{"compound": "AuZrNS", "space_group": "R-3m", "method": "ML-r2SCAN meta-GGA", "Debye temperature θD from the average phonon frequency [K]": 492}
{"compound": "K₂UTeO₇", "space_group": "P6₃22", "method": "ML-r2SCAN meta-GGA", "Debye temperature θD from the average phonon frequency [K]": 622}
{"compound": "Na₂NiAs₂N₂O₁₂", "space_group": "I4mm", "method": "ML-r2SCAN meta-GGA", "Debye temperature θD from the average phonon frequency [K]": 908}
{"compound": "Ba₄Nb₂WO₁₂", "space_group": "R3m", "method": "ML-r2SCAN meta-GGA", "Debye temperature θD from the average phonon frequency [K]": 595}
{"compound": "Mg₃ZnO₄", "space_group": "Pm3̄m", "method": "ML-r2SCAN meta-GGA", "Debye temperature θD from the average phonon frequency [K]": 701}
{"compound": "AlCd₄CuRhAuSe₈", "space_group": "P1", "method": "ML-r2SCAN+rVV10", "Debye temperature θD from the average phonon frequency [K]": 267}
{"compound": "Hg6Bi9Xe2Cl7", "space_group": "P21", "method": "ML-r2SCAN meta-GGA", "Debye temperature θD from the average phonon frequency [K]": 167}
{"compound": "LiO₃", "space_group": "I4/mcm", "method": "ML-r2SCAN meta-GGA", "Debye temperature θD from the average phonon frequency [K]": 733}
{"compound": "Ru₃Ge", "space_group": "P2₁/m", "method": "ML-r2SCAN meta-GGA", "Debye temperature θD from the average phonon frequency [K]": 343}
{"compound": "LaAuSn", "space_group": "F4̄3m", "method": "ML-r2SCAN meta-GGA", "Debye temperature θD from the average phonon frequency [K]": 185}
{"compound": "Zn₂PN₃", "space_group": "Imm2", "method": "ML-r2SCAN meta-GGA", "Debye temperature θD from the average phonon frequency [K]": 897}
{"compound": "SrS2F10", "space_group": "C2/c", "method": "ML-r2SCAN+rVV10", "Debye temperature θD from the average phonon frequency [K]": 614}